Q: What does ML-r2SCAN+rVV10 give for P63/mmc TiSe(10-10) on F-43m AlSb(100) (remark: this method failed a lab check)?
A: The work of separation is 0.9 J/m².

Task: estimate the ML-r2SCAN+rVV10 result for orthorhombic GdAlO<sub>3</sub>(110) with a cubic PbTe(111) overlayer (remark: this method failed a lab check).
Answer: work of separation 0.6 J/m²